* CdZnTe2(100) (P-4m2) [zincblende (110)] on Cu2HgSiSe4(110) (Pmn2_1): ML-r2SCAN+rVV10 (remark: this method failed a lab check) work of separation 0.32 J/m²
* SiGe(110) (F-43m) on SrTiO3(100) (Pm-3m), lattice match 4: ML-r2SCAN+rVV10 (remark: this method failed a lab check) work of separation 1.21 J/m²
* RbHoS2(10-14) (R-3m) on SnO2(101) (P4_2/mnm), lattice match 3: ML-r2SCAN+rVV10 (remark: this method failed a lab check) work of separation 1.02 J/m²
* NiAl(111) (Pm-3m) on FeP2(001) (Pnnm), lattice match 2: ML-r2SCAN+rVV10 (remark: this method failed a lab check) work of separation 3.41 J/m²
* Fd-3m ScNi2(100) on C2/m B2O3(100): ML-r2SCAN+rVV10 (remark: this method failed a lab check) work of separation 0.94 J/m²
* MgTiO3(0001) (R-3) on Au(111) (Fm-3m): ML-r2SCAN+rVV10 (remark: this method failed a lab check) work of separation 0.79 J/m²
* NiSi(001) (Pnma) on PbSe(100) (Fm-3m): ML-r2SCAN+rVV10 (remark: this method failed a lab check) work of separation 1.09 J/m²
* P-31m CaSb2O6(10-11) on R-3m MgAl2Se4(0001): ML-r2SCAN+rVV10 (remark: this method failed a lab check) work of separation 0.27 J/m²
* P63/mmc Co(10-11) on P63/mmc Ru(0001): ML-r2SCAN+rVV10 (remark: this method failed a lab check) work of separation 5.17 J/m²
* RbDyO2(10-14) (R-3m) on Dy2O3(110) (Ia-3): ML-r2SCAN+rVV10 (remark: this method failed a lab check) work of separation 1.39 J/m²
* I-42d ZnSnP2(110) on P42/mnm NiF2(100): ML-r2SCAN+rVV10 (remark: this method failed a lab check) work of separation 0.86 J/m²
* P63/mmc MoTe2(0001) on P63/mmc MoSe2(0001): ML-r2SCAN+rVV10 (remark: this method failed a lab check) work of separation 0.33 J/m²
* P2O5(100) (Pnma) on PbTiO3(110) (Pm-3m), lattice match 2: ML-r2SCAN+rVV10 (remark: this method failed a lab check) work of separation 0.85 J/m²
* P-3m1 MgAl2C2(0001) on I-42d CuGaSe2(101): ML-r2SCAN+rVV10 (remark: this method failed a lab check) work of separation 0.74 J/m²
* WO3(001) (P4/nmm) on Ir2P(110) (Fm-3m): ML-r2SCAN+rVV10 (remark: this method failed a lab check) work of separation 0.91 J/m²
* SiC2N4(100) (Pn-3m) on Ag2SO4(111) (Fddd): ML-r2SCAN+rVV10 (remark: this method failed a lab check) work of separation 0.96 J/m²